ML-r2SCAN+rVV10 predicts that trigonal GaInGeTe [P-3m1] has a formation enthalpy of -0.2 eV per atom.

ML-DFT (r2SCAN) gives glassy Si0.76Sc0.24O0.402N0.985 (remark: a learned potential made the glass) a static dielectric constant of 11.

ML-hybrid DFT (HSE06) predicts that tetragonal TiGa2MgN4 [I-42m] has a predicted E_gap of 3.8 eV.

ML-HSE06+SOC gives Si0.9375Sn0.0625/In0.625Al0.375P on Si0.25Ge0.75(001) (remark: this method failed a lab check) a hole barrier from Si0.9375Sn0.0625 into In0.625Al0.375P of 0.5 eV.